Estimates, from a fitted model

# ML-estimated Young's modulus [GPa]; ML-estimated heat of formation [eV/atom]; ML-estimated highest phonon frequency [cm⁻¹]; ML-estimated volume per atom V₀ [Å³]
YNbW7 is 256, 0.05, 285, 17.32
RuZrV is 153, -0.39, 301, 16.46
Na0.2Li0.8 is 7.7, -0.01, 310, 24.8
La0.7Y2.3TaO7 is 210, -3.75, 850, 13.59
Si2Pd is 129, -0.33, 360, 15.36
BaTi5I6O26 is 79, -1.74, 898, 14.54
HfVTaFeTmC5 is 347, -0.60, 763, 11.27
Zr2GeC (P63/mmc) is 234, -0.96, 556, 16.06
Nb0.3Al0.7 is 251, -0.43, 404, 16.01
Eu0.96Nd0.04 is 19.8, -0.08, 107, 47.5
cubic Zr0.42Cr2.58 (Fd-3m) is 203, 0.03, 368, 13.41
FeTl2.76Ge0.24 is 53, 0.17, 179, 22.4
AlSiMo is 301, -0.44, 449, 14.27
Ga3Pd2 is 128, -0.62, 227, 15.97
CaCo is 43.2, 0.02, 296, 24.9
Ti2SnSi is 164, -0.60, 418, 17.47